Estimates for ideal, clean interfaces

Pa-3 PdAs$_{2}$ (111)/F-43m InP (111)A interface
functional: ML-estimated r²SCAN+rVV10
remark: this method failed a lab check: work of separation
work of separation: 1.75 J/m²

NiAl (110)/MoO$_{2}$ (100) (tugarinovite type)
functional: ML-estimated r²SCAN+rVV10
remark: this method has passed no lab check, and failed one on pairs that react
work of separation: 1.81 J/m²

Ta (110)/MgGa$_{2}$O$_{4}$ (001) (spinel type)
functional: ML-estimated r²SCAN+rVV10
remark: this method failed a lab check: a work of adhesion's change between two substrates
work of separation: 1.78 J/m²

P4/mmm TiAl (110)/Fm-3m VN (100) interface
functional: ML-estimated r²SCAN+rVV10
work of separation: 3.32 J/m²

P4$_{2}$/mmc PtS (110)/Imm2 SrSi$_{6}$N$_{8}$ (110) interface
functional: ML-estimated r²SCAN+rVV10
work of separation: 2.29 J/m²

Li(110) on Si-ended La2SiO5(010) (X1 oxyorthosilicate structure)
functional: ML-estimated r²SCAN+rVV10
remark: this method failed a lab check: a work of adhesion's change between two substrates
work of separation: 1.03 J/m²

P42/mnm V8N(100) on P4/nmm CaHCl(001)
functional: ML-estimated r²SCAN+rVV10
remark: this method failed a lab check: work of separation
work of separation: 0.62 J/m²

Pm-3m LuMg(111) on R-3 ZnTiO3(0001)
functional: ML-estimated r²SCAN+rVV10
remark: this method failed a lab check: work of separation
work of separation: 3.71 J/m²

Fd-3m LaPt$_{2}$ (111)/Pm-3m PbTiO$_{3}$ (110) interface
functional: ML-estimated r²SCAN+rVV10
remark: this method failed a lab check: work of separation
work of separation: 2.17 J/m²

Pnnm PtGe$_{2}$ (110)/Cmce Ga (111) interface
functional: ML-estimated r²SCAN+rVV10
work of separation: 1.5 J/m²

P2$_{1}$/c TaON (100)/C2/c ZnSiO$_{3}$ (110) interface
functional: ML-estimated r²SCAN+rVV10
work of separation: 1.3 J/m²

P2$_{1}$/c Ca$_{3}$WO$_{6}$ (001)/Fm-3m PbSe (110) interface
functional: ML-estimated r²SCAN+rVV10
work of separation: 0.69 J/m²